Properties predicted by machine learning for known or invented materials.

SrLi₆Na₆O₇ (R-3, #148) was studied in ML-r2SCAN+rVV10, where its B0 equals 68 GPa.
Within ML-DFT (r2SCAN), VGa₄Fe₁₀Ge₄Mo (Cm, #8) is found to have a heat of formation of 0.0 eV atom⁻¹.
Within ML-DFT (r2SCAN), the Au₂Th₅(12-1) surface (C2/c, #15) is found to have a workfunction of 3.3 eV.
The (101) surface of B4O5 (I4/m) was studied in ML-DFT (r2SCAN), where its surface energy equals 0.2 J m⁻².
Within ML-DFT (r2SCAN), Al₄Ca₃SrNa₄Sb₈ (R3m, #160) is found to have a B0 of 35 GPa.
Within ML-r2SCAN+rVV10, Ta(110) bonded to Pt₂Si(112) (remark: this method failed a lab check) is found to have an interfacial cleavage energy of 4.4 J m⁻².
the La₄Ge₂₁Bi₈Se₃₉(001) surface (P4mm, #99) was studied in ML-r2SCAN+rVV10, where its surface energy equals 0.3 J m⁻².
Within ML-DFT (r2SCAN), Sb₉Nb₄O₁₀ (P4/mmm, #123) is found to have a heat of formation of -1.5 eV atom⁻¹.